Properties predicted by machine learning.

formula	space group	system	method	remark	result
Sc<sub>2</sub>NCl<sub>3</sub>	Pbcn	-	ML-r2SCAN	without LO-TO splitting	maximum zone-center phonon frequency (no LO-TO splitting) 677 cm-1
Tl<sub>2</sub>CeSb<sub>2</sub>S<sub>6</sub>	C2/m	-	ML-r2SCAN+rVV10	-	predicted VBM–CBM gap 0.57 eV
hafnium aluminum carbide (HfAl<sub>8</sub>C<sub>7</sub>)	R3m	-	ML-r2SCAN	-	predicted VBM–CBM gap 0.19 eV
c-BN(110)/monoclinic Ga<sub>2</sub>O<sub>3</sub>(100), fit 2	-	-	ML-r2SCAN+rVV10	this method failed a lab check	work of separation 0.98 J/m2
Tl2MnF5·Li2O	Cmcm	-	ML-r2SCAN+U+rVV10 and HSE06	-	electronic dielectric constant 3.23
monolayer BiOBr on Ta2Se	-	-	ML-r2SCAN+rVV10 with HSE06 band edges	this method failed a lab check	n-type barrier height -0.41 eV
amorphous Fe<sub>67</sub>B<sub>16</sub>P<sub>17</sub> alloy (at.%)	-	-	ML-r2SCAN	a learned potential made the glass	mass density (ρ) 6.87 g/cm³
SePd<sub>5</sub>La<sub>4</sub>	Cmmm	-	ML-r2SCAN	-	intrinsic resistivity at 300 K 53 micro-ohm cm
2L-GeAs<sub>2</sub>	-	-	ML-r2SCAN+rVV10	this method failed a lab check	work of separation 0.319 J/m2
KNbO<sub>3</sub>/Ba<sub>x</sub>Sr<sub>1−x</sub>TiO<sub>3</sub> (x = 0.5) heterostructure on PbSnO<sub>3</sub>(001)	-	-	an ML model of a dielectric-dependent hybrid + spin-orbit coupling	this method failed a lab check	valence band offset E<sub>v</sub>(KNbO<sub>3</sub>) − E<sub>v</sub>(Ba<sub>0.5</sub>Sr<sub>0.5</sub>TiO<sub>3</sub>) -0.05 eV
Tm3Co2Si3	Cmcm	-	ML-r2SCAN	-	ΔH<sub>f</sub> -0.77 eV atom⁻¹
zirconium molybdenum rhenium nitride (ZrMo<sub>3</sub>Re<sub>4</sub>N<sub>12</sub>)	C2/m	-	ML-PBEsol	-	predicted VBM–CBM gap 0.00 eV
C6H9GdO9	P21	Gd migration by the vacancy mechanism, charge: 2, path: the easiest	ML-HSE06 on a learned potential's paths	-	activation barrier for hopping 2.58 eV
YMg14Ti	Pm	-	ML-r2SCAN	-	modulus of rigidity 21.3 GPa
intermetallic Cu<sub>11</sub>ZnGa<sub>4</sub>	Cm	-	ML-r2SCAN	-	B<sub>0</sub> 144 GPa
a-SiO<sub>2</sub>–Al<sub>2</sub>O<sub>3</sub>–MgO (69.9 mol% SiO<sub>2</sub>, 20.5 mol% Al<sub>2</sub>O<sub>3</sub>, 9.6 mol% MgO)	-	-	an ML model of a learned potential	-	mass density (ρ) 2.41 g/cm³
TiCu3Ge2	Pmm2	-	ML-r2SCAN	-	predicted VBM–CBM gap 0.00 eV
lanthanum iridium telluride (La<sub>8</sub>IrTe<sub>2</sub>)	C2/m	-	ML-r2SCAN	-	Drude plasma energy ħΩ_p 1.96 eV
arsenene monolayer/Td-WTe<sub>2</sub>	-	-	ML-r2SCAN+rVV10	-	unrelaxed work of separation W<sub>sep</sub> 0.26 J/m2
CoGa3 on AlGaN2(000-1)	-	-	ML-r2SCAN with HSE06 band edges	this method failed a lab check	n-type barrier height 1.86 eV
a-Ga<sub>2</sub>O<sub>3</sub>–Ta<sub>2</sub>O<sub>5</sub>–TiO<sub>2</sub> (44.2 mol% Ga<sub>2</sub>O<sub>3</sub>, 32.7 mol% Ta<sub>2</sub>O<sub>5</sub>, 23 mol% TiO<sub>2</sub>)	-	-	ML-r2SCAN	a learned potential made the glass	predicted electronic band gap taking tail states into account 3.42 eV
film of Li(110) on paratellurite-structured TeO<sub>2</sub>(101)	-	-	ML-r2SCAN+rVV10 with HSE06 band edges	-	n-type barrier height 1.24 eV
lithium thallium thorium chloride (LiTlThCl<sub>6</sub>)	P-31c	-	ML-r2SCAN+rVV10	-	conduction-band effective mass 11.4 m₀
amorphous Hf97Al3 oxynitride with 15% N	-	-	ML-r2SCAN with HSE06's shift	a learned potential made the glass; this method failed a lab check	predicted Tauc bandgap E<sub>g</sub> 4.14 eV